Estimated by a model fitted to DFT

compound & theory & remark & interface separation energy [J m⁻²] \\
\hline
YB$_{2}$(10-11)/PtF$_{4}$(010) junction & ML-r2SCAN+rVV10 & this method failed a lab check: work of separation & 5.39 \\
Fm-3m Cu(100) on I4/mmm Gd2BiO2(001) & ML-r2SCAN+rVV10 & - & 2.41 \\